| Compound | Space group | Method | Result |
|---|---|---|---|
| Ca6CdZr(BO3)6 | R-3, rhombohedral | ML-HSE06 | electronic part of the relative permittivity (ε_el) 3.03 |
| Tb2O2Se | P-3m1, trigonal | ML-HSE06 | electronic part of the relative permittivity (ε_el) 4.96 |
| MnW6O13 | R-3, rhombohedral | ML-HSE06 | electronic part of the relative permittivity (ε_el) 7.22 |
| SrTh4(PO4)6 | C2, monoclinic | ML-r2SCAN | electronic dielectric permittivity ε_el (r2SCAN meta-GGA) 3.13 |
| ordered Cs0.75K0.25I | Cmmm, orthorhombic | ML-r2SCAN | electronic dielectric permittivity ε_el (r2SCAN meta-GGA) 2.71 |
| Na4MoSe5 | P1, triclinic | ML-r2SCAN | electronic dielectric permittivity ε_el (r2SCAN meta-GGA) 6.93 |
| KNa4SnSb3 | P2_1/c, monoclinic | ML-r2SCAN | electronic dielectric permittivity ε_el (r2SCAN meta-GGA) 8.5 |
| double perovskite Sr2CaUO6 | - | ML-r2SCAN | electronic part of the relative permittivity (ε_el) 3.78 |
| Cs3VSe4 | Pnma, orthorhombic | ML-HSE06 | electronic part of the relative permittivity (ε_el) 4.09 |
| Ti5Cu6Ni4O25 | C2, monoclinic | ML-r2SCANh | electronic part of the relative permittivity (ε_el) 9.5 |
| NbFeRuAl | P4/nmm, tetragonal | ML-r2SCAN | electronic part of the relative permittivity (ε_el) 29.8 |
| Be2BPN4 | Pmn2_1, orthorhombic | ML-r2SCAN | electronic dielectric permittivity ε_el (r2SCAN meta-GGA) 4.27 |
| ordered SnTe0.4S1.6 | I-4, tetragonal | ML-r2SCAN | electronic dielectric permittivity ε_el (r2SCAN meta-GGA) 6.95 |
| ThSe2 | P2_1/m, monoclinic | ML-HSE06 | electronic part of the relative permittivity (ε_el) 9.0 |
| Mg3BeS4 | R3m, rhombohedral | ML-r2SCAN | electronic part of the relative permittivity (ε_el) 4.04 |
| Ca5SnMo4O18 | C2, monoclinic | ML-r2SCAN | electronic dielectric permittivity ε_el (r2SCAN meta-GGA) 4.18 |
| CdI2 | Cmmm, orthorhombic | ML-r2SCAN and r2SCAN+rVV10 | electronic part of the relative permittivity (ε_el) 4.94 |
| HgBaSe2 | I-42d, tetragonal | ML-r2SCAN | electronic part of the relative permittivity (ε_el) 7.21 |
| RbAlF4 | P4/mbm, tetragonal | ML-HSE06 | electronic part of the relative permittivity (ε_el) 1.98 |
| pyrochlore Eu2Sn2O7 | - | ML-r2SCAN and HSE06 | electronic part of the relative permittivity (ε_el) 4.05 |
| Ge(SeO3)2 | R3 | ML-r2SCAN | electronic dielectric permittivity ε_el (r2SCAN meta-GGA) 3.49 |
| HHgCoF6 | P2_1/c, monoclinic | ML-HSE06 | electronic part of the relative permittivity (ε_el) 2.64 |
| CaSiO3 | C2, monoclinic | ML-HSE06 | electronic part of the relative permittivity (ε_el) 2.61 |
| NaBO2 | I-42d, tetragonal | ML-r2SCAN | electronic part of the relative permittivity (ε_el) 2.73 |
| K2MnHf2Se6 | P-42m, tetragonal | ML-r2SCAN | electronic part of the relative permittivity (ε_el) 5.89 |
| Ga4Si3O12 | P2_1, monoclinic | ML-r2SCAN | electronic part of the relative permittivity (ε_el) 2.94 |
| Sc2GeO4 | P32 | ML-r2SCAN | electronic part of the relative permittivity (ε_el) 4.86 |
| K3Bi2CuS5 | P2/c, monoclinic | ML-r2SCAN | electronic dielectric permittivity ε_el (r2SCAN meta-GGA) 6.72 |
| Y2HgTe4 | C2/m, monoclinic | ML-r2SCAN | electronic dielectric permittivity ε_el (r2SCAN meta-GGA) 9.0 |
| MgAl3GeN5 | Pmn2_1, orthorhombic | ML-r2SCAN | electronic part of the relative permittivity (ε_el) 4.38 |
| Ag2SiS3 | Cmc21 | ML-HSE06 | electronic part of the relative permittivity (ε_el) 5.69 |
| Na3DyBeO4 | C2/c, monoclinic | ML-r2SCAN | electronic part of the relative permittivity (ε_el) 3.02 |